About these data: all values are estimated by a machine-learned model of the named method and are neither calculated nor measured. Some random noise has been added.

This section concerns the CuPd(110)-on-spinel-type ZnGa2O4(001) interface carrying 1.3e15 atoms/cm² of Cr (remark: this method failed a lab check: a work of adhesion's change between two substrates), whose film-substrate work of separation (including relaxation, with the impurity remaining on the surface where it is more stable) in ML-estimated r2SCAN+rVV10 is about 2.5 J/m².
ML-estimated r2SCAN predicts the work of separation (relaxed separated slabs minus the joined interface, per unit area, with the impurity on its preferred side) for a film of Pb(001) on C40-type TaSi2(11-21) with a sheet density of 5.2e14 F atoms per cm² at the interface (remark: not checked against measurements) to be about 0.6 J/m2.
Property: work of separation (relaxed, with the impurity staying on whichever surface gives the lower energy); system: Zn(0001)/HfSi(111) (FeB structure) with S at a dose of 3.1e14 cm^-2 between film and substrate (remark: this method has passed no lab check, and failed one on pairs that react); ML-estimated r2SCAN+rVV10 value: 0.9 J/m2.
ML-estimated r2SCAN predicts the film-substrate work of separation (including relaxation, with the impurity remaining on the surface where it is more stable) for a layer of Li(110) on a substrate of α-silicon nitride-type Si3N4(0001) with a sheet density of 3.9e14 H atoms per cm² sandwiched between them (remark: not checked against measurements) to be about 1.7 J/m².
Question: For an interface holding 2.6 atoms/nm² of B between Na(110) and B-ended ZrB2(0001) (aluminium diboride structure) (remark: not checked against measurements), what is the work of separation (relaxed, with the impurity staying on whichever surface gives the lower energy) in ML-estimated r2SCAN? Answer: 1.5 J/m2.
Our ML-estimated r2SCAN+rVV10 estimate of the work of separation after relaxation for a film of Ru(0001) on molybdite-type MoO3(100) with H impurities at 1.4e15 cm⁻² at the interface (remark: this method failed a lab check: a work of adhesion's change between two substrates) is 0.5 J/m².
Based on ML-estimated r2SCAN, the work of separation (relaxed separated slabs minus the joined interface, per unit area, with the impurity on its preferred side) for C49-type TiSi2(111) coated with Au(111), with 13.6 atoms of F per square nanometre at the boundary (remark: not checked against measurements) is estimated at about 0.2 J/m².
If you need the separation energy per unit area (after relaxation, impurity kept on the side that minimizes the energy) for an interface holding 8.9 Ti atoms per square nanometre between Al3Sc(111) and Zr-ended ZrB2(0001) (aluminium diboride structure) (remark: not checked against measurements), ML-estimated r2SCAN gives about 3.1 J/m².
Q: What is the ML-estimated r2SCAN relaxed separation energy per unit area for an interface holding an amount of C equivalent to 0.68 ML between Cu(111) and LaGaO3(100) (orthorhombic perovskite structure) (remark: not checked against measurements)? A: 0.9 J/m².
If ML-estimated r2SCAN is used for the interface between In(101) and TaN(10-10) (tungsten carbide structure) containing 6.5 atoms/nm² of N (remark: not checked against measurements), the resulting relaxed work of separation (cost per unit area of detaching the film, with the impurity on the more favourable face) is 0.65 J/m².
Within the ML-estimated r2SCAN+rVV10 approximation, the separation energy per unit area (after relaxation, impurity kept on the side that minimizes the energy) for W(110) bonded to Ti-ended Ti5Si3(0001) (Mn5Si3 structure) with an amount of H equivalent to 0.13 ML in between (remark: this method has passed no lab check, and failed one on pairs that react) takes the value 3.57 J/m².
Density functional theory with ML-estimated r2SCAN+rVV10 puts the relaxed film-substrate work of separation for an interface holding F at a coverage of 0.86 ML between Ti(0001) and Al-ended Ti2AlC(0001) (211 MAX structure) (remark: this method has passed no lab check, and failed one on pairs that react) at about 0.50 J/m².
According to ML-estimated r2SCAN, the separation energy per unit area (after relaxation, impurity kept on the side that minimizes the energy) for a film of Ru(0001) on MoO2(010) (tugarinovite structure) with C at a coverage of 0.62 ML at the interface (remark: not checked against measurements) equals about 1.6 J/m².
Density functional theory with ML-estimated r2SCAN puts the relaxed interfacial work of separation for Cu3Au(111) bonded to rock salt-type MgO(001) with a sheet density of 5.3e14 Mn atoms per cm² in between (remark: not checked against measurements) at 0.9 J/m².
The ML-estimated r2SCAN+rVV10 prediction for the relaxed separation work (lower of the values for leaving the impurity on the film or on the substrate) of C40-type TaSi2(10-11) covered first with Cr at 3/4 monolayer coverage and then with Sn(100) (remark: this method has passed no lab check, and failed one on pairs that react) is about 2.3 J/m².
